formula	space group	case	method	remark	result
(0 1 0) Hf₂CuNiBC surface	Cm, no. 8	-	ML-PBEsol	-	surface energy 2.5 J/m²
TlLuO₂	R-3m, no. 166	-	ML-HSE06	-	static dielectric constant 26
(1 0 0) ordered Nb₀.₇₅Ta₀.₂₅N surface	Pm-3m, no. 221	-	an ML model of the study of adsorption in HSE06+D4 (starting from r²SCAN's structures)	-	adsorption energy of N by HSE06+D4 -0.4 eV
Zn₂SiGeP₄	I-4, no. 82	-	ML-r2SCAN	-	bulk modulus 89 GPa
HfTi₈Ir₃Os₃Ru	C2/m, no. 12	-	ML-r2SCAN	-	plasma frequency 3.5 eV
ZnIrAl	Pnma	(001) surface	ML-r2SCAN	-	work function 4.2 eV
amorphous Ti0.9Hf0.1O2 on InGaAs2	-	-	ML-r²SCAN with hybrid band edges	a learned potential made the glass; this method failed a lab check	electron barrier 1.5 eV
AuP10	P-1	S on P's site	ML-r²SCAN+rVV10 with HSE06 band edges	further charges may be stable	transition level above valence band (0/-1) 1.3 eV
HfSiS–monolayer ZrS₂ interface	-	-	ML-r²SCAN+rVV10	-	unrelaxed work of separation 0.3 J/m²
Ag₂Ga₂SeS₃	C2, no. 5	vanadium incorporated on the gallium sublattice	ML-DD-RSH-CAM	further charges may be stable	transition level above valence band (+1/0) 0.3 eV
Fe(110)/YF₃(001) (β-YF3 type)	-	-	ML-r²SCAN+rVV10 with HSE06 band edges	-	electron barrier 3.9 eV
Ba₂Zn(PO₄)₂	R-3m, no. 166	-	ML-r2SCAN	-	electronic permittivity by r2SCAN 3.1
(1 1 2) CuBSe₂ surface	P-4m2, no. 115	-	ML-r²SCAN+rVV10	-	ionization energy 5.0 eV
Na₃Pt₄Sb₄	I-43m, no. 217	-	ML-r2SCAN	-	formation energy -0.5 eV per atom
Pa₂Al₈IrS₂₄	Imm2, no. 44	-	ML-HSE06	-	formation energy -1.0 eV per atom
BiPoBr	P3m1, no. 156	-	ML-rev-vdW-DF2	-	estimated band gap 0.5 eV